Estimates, from a fitted model

Columns: ML-estimated mean atomic volume [Å³]; ML-estimated polycrystalline Young's modulus [GPa]; ML-estimated enthalpy of formation [eV/atom]; ML-estimated shear modulus [GPa]; ML-estimated melting point [K]
AlB6H6C2Te6, 18.14, 28.0, -0.12, 11.2, 769
EuSc(BO3)2 [#148], 10.83, 175, -3.29, 66, 1801
H$_{4}$Br$_{10}$O$_{14}$, 17.17, 20.0, -0.17, 7.9, 320
monoclinic HoSb$_{4}$Au$_{2}$ [P2$_{1}$/m, No. 11], 24.6, 66, -0.40, 24.5, 1052
MgAg$_{4}$Ge$_{2}$S$_{7}$, 21.9, 46.5, -0.51, 17.1, 1088
MnNiIrO$_{6}$, 10.12, 208, -1.21, 81, 1394
NaSrFeCl6 [P212121], 25.7, 23.9, -1.86, 9.1, 745
Fe2Mn3CaCl2O8, 13.96, 87, -1.99, 34.1, 1462
YbHSb, 20.8, 54, -0.74, 21.6, 1043
P$_{2}$OsH$_{6}$, 10.49, 49.4, -0.16, 19.8, 650
Rb$_{3}$AlO$_{3}$, 19.62, 43.0, -2.25, 16.1, 1160
HoBiV$_{2}$O$_{8}$, 13.68, 113, -2.55, 42.8, 1569
GaAl, 17.89, 77, -0.04, 29.2, 494
Ga$_{0.95}$Bi$_{0.05}$I$_{3}$O$_{9}$, 14.62, 55, -0.65, 22.1, 765
Ba6Zn5N2, 31.1, 27.6, -0.41, 10.6, 848
BCoCsHO$_{9}$P$_{2}$, 12.96, 71, -2.26, 28.9, 1085